Approximate values: calculated results with some random noise added.

In the approximate HSE06 + SOC description of S for Ge in the film (site 8, with 9 Ti as neighbours) at a contact of amorphous Ti0.62(Si,Ge)0.38 on Si0.5Ge0.5, sample 3, the energy of segregation from the bulk is -2.94 eV.
When Co migration by the interstitial mechanism in GaN (P63mc, wurtzite, charge +1, unpaired electrons: 2) is treated with approximate DFT (r2SCAN), the three-dimensional diffusion barrier (upper limit) is about 1.83 eV.
Here the impurity energy in bulk germanium relative to bulk silicon for Mg in place of Ge or Si at the interface of Ge on Si(110) (1.59×10¹⁴ per cm²) is given by approximate hybrid DFT (HSE06) as about -1.03 eV.
Turning to 1L-gallium(II) sulfide/1L-bismuth triiodide, the approximate r2SCAN+rVV10 with HSE06 band edges conduction band offset ΔEc (positive if lower in the bottom layer) amounts to 1.05 eV.
For the (+2/0) CTL above the VBM for a Si–Si defect pair (Si_Al–Si_Al) in wurtzite aluminium nitride (#186), the approximate PBE0 value is about 5.50 eV.
Approximate PBE0 predicts the pairing energy ((Nb_Hf–Si_Hf) (q = -3) from Nb_Hf (q = -1) + Si_Hf (q = -2), isolated defects minus complex) for a Si–Nb defect pair (Si_Hf–Nb_Hf) in monoclinic hafnium dioxide (remark: some electrons of Si_Hf(-2) may be the host's own) to be about -0.17 eV.
Question: For vacancy-assisted diffusion of substitutional W on Ta sites in bcc elemental tantalum (#229), what is the E_bind of the vacancy-impurity complex (attractive if > 0) in approximate DFT (r2SCAN)? Answer: about 0.09 eV.
With exchange and correlation described by approximate r2SCAN+rVV10 with HSE06 band edges, the conduction band offset ΔEc (positive if lower in the bottom layer) for 1L-bismuth oxychloride/1L-platinum ditelluride (remark: unreliable, as it has next to no gap) is -0.39 eV.
Using approximate hybrid DFT (HSE06), we find that the migration energy barrier Em parallel to the (0 0 1) plane for interstitial Zn diffusion in 4H-carborundum (#186, charge state 0) is about 0.93 eV.
Question: For N on Si's site next to Sn on Si's site in diamond cubic Si (Fd-3m), what is the pairing energy (neutral defects, isolated defects minus complex) in approximate hybrid DFT (HSE06)? Answer: 0.3 eV.
For a H–C defect pair (H_i–C_N) in beta-trisilicon tetranitride, the metastable (-1/-2) CTL below the CBM at the approximate hybrid DFT (HSE06) level of theory is about 2.38 eV.
The approximate hybrid DFT (HSE06) data give the valence band offset ΔEv (positive if lower in Si) for the junction formed by a layer of Ge on (001)-oriented Si as about 0.9 eV.
Approximate hybrid DFT (HSE06) | interstitial Be diffusion in β-trisilicon tetranitride (#176, charge state +2) | [0 0 1] migration barrier | 0.51 eV
In this work, the ideal work of separation with unrelaxed surfaces for the crystalline WZrC2–a-Al2O3 interface, with 2 interfacial O atoms per nm² (remark: a learned potential made the glass) at the approximate DFT (r2SCAN) level is 2.7 J m⁻².
In the case of tellurium substituted for arsenic or phosphorus at the interface between In0.5Al0.5As and the InP(001) substrate (0.72 × 10¹⁴ atoms per square centimeter), the E(solute at interface) − E(solute in bulk InP) from approximate DFT (r2SCAN) is about 0.03 eV.
What does approximate hybrid DFT (HSE06) give for the [0 0 1] migration barrier of interstitial Au diffusion in zircon-type ZrSiO4 (#141, charge state +1)? 0.26 eV.
When Be in place of Ge or Si at the interface of Si0.75Ge0.25 on Si(001) (1.69×10¹⁴ per cm²) (remark: the alloy is an ordered stand-in) is treated with approximate hybrid DFT (HSE06), the E(solute at interface) − E(solute in bulk Si0.75Ge0.25) is 0.00 eV.
